Estimates, from a fitted model

For each compound: ML-estimated θ_D [K]; ML-estimated formation enthalpy [eV/atom]; ML-estimated atomic volume Ω [Å³/atom]; ML-estimated bulk modulus [GPa]; ML-estimated Young modulus [GPa]
Mo0.9W0.1: 443 -0.02 15.5 273 345
Cr5GeTe5: 211 -0.33 23 42.1 58
PdNi2Nb: 377 -0.32 13.2 206 229
ZnNb2C: 465 -0.46 14.3 176 248
CaSbZr: 267 -0.9 26 61 92
Ni2CdZn2MgS6: 302 -0.9 19.6 70 71
CoSc3Se4: 310 -1.6 21 70 97
Si0.04Ge0.96O2: 430 -2.0 12.6 69 100
Cr2CaAs2: 274 -0.60 18.7 66 78
Cu3Ni2S2Se4: 248 -0.29 17.8 74 65
Ge4Pd: 306 -0.17 17.9 103 108
BaPd2C2: 238 -0.21 18.8 65 80
Ni2Ba: 177 -0.06 20 60 51
B2PRu5: 415 -0.34 11.4 287 298
Ca0.02Y0.98Hg3: 152 -0.46 23 70 55
MnAu1.94Rh0.06: 201 -0.18 16.6 113 96
Be3I2Cl4: 172 -1.3 27 13.4 18.2
Pt0.98Ta0.02: 234 -0.02 15.1 289 168
Al0.01Fe0.99 (Im-3m): 469 0.00 11.8 162 207
LuSbPd4 (F-43m): 222 -0.76 17.0 140 118
Hf0.88Ta0.12 (Im-3m): 175 -0.01 22 102 96
Rh2Zr (Fd-3m): 330 -0.67 16.0 205 235
Be13Pt: 826 -0.18 8.4 144 278
Ru4Co3CdO12: 469 -1.2 10.4 215 186